Machine-learning estimates, not calculations

estimated HSE06 gives the C_i defect immediately neighbouring a single N atom replacing O in bixbyite Sc2O3 (remark: shallow levels aren't counted) a +5/+3 level below the conduction band minimum of 5.33 eV.
surrogate HSE06 predicts that Ag at a Mo site paired with a Se_S substitution in 2H-MoS2 (P63/mmc) has a binding energy of the complex formed via Ag_Mo(-1) + Se_S(0) → Ag_Mo–Se_S(-1) of 0.11 eV.